Surrogate-model predictions for known or invented materials (not first-principles results):

[ML-r2SCAN+rVV10] purple plague (111)–ML zirconium diselenide interface: unrelaxed work of separation = 0.85 J/m²
[ML-r2SCAN meta-GGA] amorphous Al51Ge29Sr20 oxide (remark: a learned potential made the glass): estimated gap with tail states = 3.85 eV
[ML-r2SCAN+U+rVV10] monoclinic CaInO(AsO4) (space group P21/c, no. 14): formation energy = -2.20 eV/atom
[ML-r2SCAN+rVV10] RaHfS3 (space group Pm-3m): hole mass = 0.97 m_e